Please note that all values here are machine-learned estimates of the indicated method's results, not actual calculations or measurements. Some random noise has been added.

Density functional theory with ML-estimated r2SCAN puts the dopant segregation energy for a single Se atom replacing Si at the plane of contact between amorphous Si0.7Ge0.3O2 and Si(001) (remark: an idealized interface; a learned potential made the glass) at about -1.73 eV.
The ML-estimated r2SCAN functional places the interface segregation energy (referenced to the dopant inside the semiconductor, negative if the best interface site attracts it) for a single Nb interstitial at the interface of Si(111) with an overlayer of NbGe2 (remark: an idealized interface) at -2.8 eV.
The value we adopt for the ML-estimated r2SCAN segregation energy (final minus initial energy as the dopant leaves the semiconductor interior for the best interface site) of CuTe on Si(110) with a substitutional As atom at the interface (remark: an idealized interface) is -1.25 eV.
Within ML-estimated r2SCAN, the interface segregation energy (referenced to the dopant inside the semiconductor, negative if the best interface site attracts it) for Tl (hcp) on Si(001) with Bi at a site normally held by Si at the interface (remark: an idealized interface) comes to about -2.2 eV.
Note on the Mo interstitial where YCu5 meets Si(001) (remark: an idealized interface): energy of segregation (dopant at the optimal interface site minus dopant in the semiconductor) with ML-estimated r2SCAN is -2.1 eV.
The ML-estimated r2SCAN functional places the dopant segregation energy (positive if the dopant prefers the semiconductor interior to every interface site) for CrGe on Si(111) with substitutional C on the Si site at the interface (remark: an idealized interface) at -0.4 eV.
Method: ML-estimated r2SCAN; property: segregation energy per atom (most stable interface position minus a position inside the semiconductor); structure: substitutional Sb on the Ge site located at the Ge(001)/amorphous AlLaO3 boundary (remark: an idealized interface; a learned potential made the glass); value: -0.06 eV.
The ML-estimated r2SCAN value of the interfacial segregation energy for Li at an interstitial site at the plane of contact between HfMo2 and Si(110) (remark: an idealized interface) is -1.2 eV.
When a single B interstitial placed at the Zr5Si3 (Mn5Si3 type)-on-Si(111) interface (remark: an idealized interface) is treated with ML-estimated r2SCAN, the segregation energy (minimum dopant energy over interface sites minus its energy within the semiconductor) is about -5.4 eV.
ML-estimated r2SCAN interfacial dopant segregation energy for Sr on Ge(001) with Sn occupying one Ge site at the interface (remark: an idealized interface): -0.8 eV.
This section concerns the Be-on-Si substitution in the interfacial region of Re/SiGe(110) (remark: an idealized interface), whose segregation energy (best interface site versus semiconductor bulk, negative values favour pile-up) in ML-estimated r2SCAN is -1.35 eV.
The entry for one C atom in place of a host Si atom sitting between the Ir film and the Si(111) surface (remark: an idealized interface) records the ML-estimated r2SCAN bulk-to-interface segregation energy as about -0.8 eV.
